Machine-learning estimates, not calculations

With estimated HSE06, we obtain for the Ca_Mo–C_S center in molybdenite (molybdenum disulfide) in P63/mmc a binding energy (positive if they attract) (C_S(0) + Ca_Mo(-1) → C_S–Ca_Mo(-1)) of 1 eV.

With surrogate HSE06, we obtain for Ta interstitial migration in tetragonal tin monoxide in P4/nmm (q = +5) a migration barrier of 1.48 eV.

Calculations on Se migration by the vacancy mechanism in GaP in F-43m (zinc-blende, on P's site, paired with a vacancy of P, charge -2) with ML-estimated r²SCAN yield a migration barrier of 3.06 eV.

Calculations on the Mg_Zr–Li_Zr center in baddeleyite (zirconia) with surrogate HSE06 yield a binding energy (positive if they attract) (Fermi level at mid-gap) of -0.88 eV.

With estimated HSE06, we obtain for interstitial Fe next to interstitial H in bixbyite In2O3 in Ia-3 (remark: shallow levels aren't counted) a transition level above valence band (+4/+3) of 0.39 eV.

With ML-HSE06, we obtain for C on Si's site next to Zr on Si's site in beta-Si3N4 in P63/m (remark: shallow levels aren't counted) a transition level above valence band (-1/-2) of 3.86 eV.

With ML-estimated r²SCAN, we obtain for Ti migration by the vacancy mechanism in ZnTe in F-43m (zinc-blende, on Zn's site, paired with a vacancy of Zn, charge -2) a migration barrier of 1.41 eV.

Calculations on O interstitial migration in 3C-silicon carbide in F-43m (q = -2) with ML-r²SCAN yield a migration barrier of 2.89 eV.

Calculations on N on O's site next to Nb on Si's site in alpha-quartz SiO2 in P3221 with ML-estimated HSE06 yield a binding energy (positive if they attract) (between neutral defects) of 3.11 eV.

Calculations on the V_Hf–Y_Zr center in monoclinic ordered Hf0.5Zr0.5O2 in Pc (chemically ordered alloy) with ML-estimated HSE06 yield a binding energy (positive if they attract) (between neutral defects) of 0.95 eV.

Calculations on the N_O–Ba_Hf center in ferroelectric orthorhombic hafnium oxide with ML-predicted HSE06 yield a binding energy (positive if they attract) (Ba_Hf(-2) + N_O(+1) → Ba_Hf–N_O(-1)) of 1.35 eV.

With ML-predicted HSE06, we obtain for the Fe_i–Cr_i center in diamond cubic silicon in Fd-3m a binding energy (positive if they attract) (between neutral defects) of 0.56 eV.

With ML-predicted HSE06, we obtain for the F_i–Cu_i center in cubic diamond (carbon) (remark: shallow levels aren't counted) a transition level below conduction band (0/-1) of 0.8 eV.

With ML-estimated HSE06, we obtain for the Ti_Al–Li_Al center in sapphire (alumina) a binding energy (positive if they attract) (between neutral defects) of 3.75 eV.

With surrogate HSE06, we obtain for the H_i–Mg_Ga center in monoclinic IGZO in P2/m (chemically ordered alloy) a binding energy (positive if they attract) (Fermi level at mid-gap) of 0.63 eV.

Calculations on S on O's site next to interstitial Cu in anatase TiO2 in I41/amd with ML-estimated HSE06 (remark: shallow levels aren't counted) yield a transition level above valence band (+3/+1) of 2.08 eV.